crystal	symmetry	case	functional	remark	result
monoclinic Al2Zn4CuLiO8	Pm	-	ML-r²SCAN	-	ε_elec from r2SCAN 3.91
Be2CdMgTe4	I-42m	temperature: 300	ML-r2SCAN+rVV10	-	isotopically pure average lattice thermal conductivity at room temperature (r2SCAN, BTE) 8.9 W/mK
AuCu3-type TmIn3(100) on a tetragonal BaO2(001) substrate	-	-	ML-r2SCAN+rVV10 with HSE06 band edges	this method failed a lab check; 4f levels left out	electron injection barrier 1.38 eV
orthorhombic KGe3Te4	Cmmm	-	ML-r2SCAN+rVV10	-	estimated band gap E_g 0.00 eV
a-Si0.46Ga0.34Hf0.2O1.83	-	-	ML-r²SCAN	a learned potential made the glass	static dielectric constant 7.9
sulvanite-type Cu3TaTe4(100)/α-Ti2Se(010)	-	-	ML-r2SCAN+rVV10	this method failed a lab check	separation work 1.46 J m⁻²
orthorhombic Sr-In compound Sr2In3	Cmce	-	ML-r²SCAN	-	G 22.1 GPa
Ca(001) on B-ended MgB2(10−14) (aluminium diboride structure)	-	-	ML-r2SCAN+rVV10	this method failed a lab check	ideal work of separation (W_sep) 1.78 J m⁻²
orthorhombic SnAl2Ga2Sb2Se	Fmm2	-	ML-r2SCAN+rVV10	-	G 29.8 GPa
tetragonal ordered MgTe0.5Se0.5	I-42d	Sb_Se defect	ML-r2SCAN+rVV10 with HSE06 band edges	further charges may be stable	acceptor ionization energy (0/-) 1.48 eV
LaCrUO6	P-31c	-	ML-HSE06	-	optical permittivity ε_opt 4.38
fluorite-type PrH2(111)/trigonal La2O3(0001)	-	-	ML-r2SCAN+rVV10	this method failed a lab check	separation work 1.04 J m⁻²
amorphous Zr58Hf42 oxynitride with 35% N	-	-	ML-r2SCAN with HSE06's shift	a learned potential made the glass; this method failed a lab check	estimated optical band gap (Tauc) 3.33 eV
SrY2PdO5	P4/mbm	Ho incorporated on the Pd sublattice	ML-r2SCAN with HSE06 band edges	further charges may be stable; 4f levels left out	acceptor ionization energy (0/-) 3.08 eV
hexagonal praseodymium zinc phosphide PrZn3P3	P63/mmc	-	ML-HSE06	-	optical permittivity ε_opt 11.4
interface of β-AlIn0.25Ga0.75O3 with β-(In0.125Ga0.875)2O3, (−201) orientation, at the in-plane lattice constant of β-Al0.5Ga1.5O3	-	-	an ML model of a dielectric-dependent hybrid with spin–orbit coupling	this method failed a lab check	conduction band offset (β-In0.25Ga1.75O3 relative to β-AlIn0.25Ga0.75O3) -0.68 eV